Estimates, from a fitted model

# ML-estimated Debye temperature Θ_D [K]; ML-estimated bulk modulus [GPa]; ML-estimated highest phonon frequency [meV]; ML-estimated melting point [K]
AsH2ClF10 = 185 10.5 220 223
Lu0.72Sc0.28MnSi = 363 111 45.5 1728
HoTi2 = 253 72 27.8 1601
Bi1.95Sc0.05Pd3.5S2 = 160 87 37.2 1011
ZrPd2 = 239 151 24.0 1815
PdIn5 = 186 61 20.5 580
EuMn2Bi2 = 174 35.3 22.8 1185
V0.24Nb2.76Si = 379 182 41.4 2300
Rb3TmV2O8 = 301 48.2 116 1548
Li3Mg2SbO6 (C2/m) = 639 109 82.8 1827
Ti3Mg (Pm-3n) = 421 88 38.3 1439
CaAlPt2 = 245 124 37.6 1747
Ta0.95Sc0.05Al3 = 526 131 45.2 1941
Mn2.66Ti5Ge0.6Al1.4 = 447 137 46.0 1589
EuPd2Si1.92Ge0.08 = 268 112 43.0 1634
GdSnPO = 257 69 58.1 1491
Pb2RuF5 = 200 42.4 64.1 941
RbEuSn = 143 19.4 17.3 1113
SrMg0.21Ga1.79 = 282 45.4 29.9 1142
CsGaAs3H5S12 = 199 13.6 182 580
NdGePd (P63mc) = 250 107 25.8 1636
YMn6Pt6 = 294 158 32.2 1738
Fe2AlSn (P63/mmc) = 408 125 42.5 1363
YbSb4Pt = 210 84 23.6 1246
LuMg4Au = 253 59 34.6 1105
TiZn2Sn = 334 93 30.7 1279
Lu0.66Sc0.34MnSi = 368 110 45.4 1746
Al0.1B3N0.9 = 1200 187 166 2017
NiAlCu2 = 383 146 38.4 1359
TeOs2 = 210 125 31.0 1821
GdLiSiO4 = 507 120 117 1766
ErMo0.1Zn0.9 = 243 67 21.5 1265